Machine-learning estimates, not calculations

| crystal | functional | remark | work of separation [J/m²] |
|---|---|---|---|
| NiS(11-20) covered by Ru(10-10) | surrogate r2SCAN+rVV10 | - | 3.23 |
| BAs(100) covered by δ-NbN(100) | surrogate r2SCAN+rVV10 | this method failed a lab check: work of separation | 1.91 |
| NaN3(11-20) covered by AlB2(10-11) | surrogate r2SCAN+rVV10 | this method failed a lab check: work of separation | 0.54 |
| P-6m2 ZrTe(10-10) on Fm-3m PbSe(110) | surrogate r2SCAN+rVV10 | this method failed a lab check: work of separation | 0.42 |
| Pm-3m AuZn(100) on Pm-3m PdCu3(110) | surrogate r2SCAN+rVV10 | - | 3.43 |
| P42/n Zr3Si(100) on I41/amd TiO2(112) | surrogate r2SCAN+rVV10 | this method failed a lab check: work of separation | 2.27 |
| LaH2(111) covered by Bi3Se4(0001) | surrogate r2SCAN+rVV10 | - | 1.94 |
| Ba3V2O8(0001) covered by MgGeN2(010) | surrogate r2SCAN+rVV10 | - | 0.8 |
| HfTe2(0001) covered by Hf2Ge(101) | surrogate r2SCAN+rVV10 | - | 0.92 |
| Rh(111) deposited on Ta-ended Ta2AlC(0001) | surrogate r2SCAN+rVV10 | this method has passed no lab check, and failed one on pairs that react | 6.19 |
| P6/mmm NbB2(0001) on Fm-3m Cu(111) | surrogate r2SCAN+rVV10 | - | 4.25 |
| KHgF3(110) covered by TaTe2(20-1) | surrogate r2SCAN+rVV10 | this method failed a lab check: work of separation | 0.4 |